Surrogate-model predictions

ZrW2 (110) (Fd-3m) covered by SrRuO3 (100) (Pnma) | ML-estimated r²SCAN+rVV10 | W_sep: 4.1 J/m^2
Zr3Te (101) (I-4) covered by Cu2GeTe3 (010) (Imm2) | ML-estimated r²SCAN+rVV10 | W_sep: 2.4 J/m^2
Ti2GaN (0001) (P63/mmc) covered by DyH2 (111) (Fm-3m) | ML-estimated r²SCAN+rVV10 | W_sep: 2.5 J/m^2
Cmcm ZrSi(001) on Im-3m Mo(111) | ML-estimated r²SCAN+rVV10 | W_sep: 3.5 J/m^2
NiSi2 (110) (Fm-3m) covered by Hf (0001) (P63/mmc) | ML-estimated r²SCAN+rVV10 | W_sep: 3.8 J/m^2
P-3m1 Ni2In3(0001) on Fddd TiGe2(010) | ML-estimated r²SCAN+rVV10 | W_sep: 1.9 J/m^2
Mo5Si3 (100) (I4/mcm) covered by MnAl (001) (P4/mmm) | ML-estimated r²SCAN+rVV10 | W_sep: 4.4 J/m^2
I4/mcm W5Si3(101) on Pm-3m LuMg(110) | ML-estimated r²SCAN+rVV10 | W_sep: 3.3 J/m^2
AuZn (110) (Pm-3m) covered by PtSi (101) (Pnma) | ML-estimated r²SCAN+rVV10 | W_sep: 2.4 J/m^2
ScSi (001) (Cmcm) covered by Sb2Te (0001) (P-3m1) | ML-estimated r²SCAN+rVV10 | W_sep: 0.9 J/m^2
Ca (111)/YSi (111) | ML-estimated r²SCAN+rVV10 (remark: this method has passed no lab check, and failed one on pairs that react) | W_sep: 1.4 J/m^2
B13C2 (01-15) (R-3m) covered by Re (0001) (P63/mmc) | ML-estimated r²SCAN+rVV10 | W_sep: 4.7 J/m^2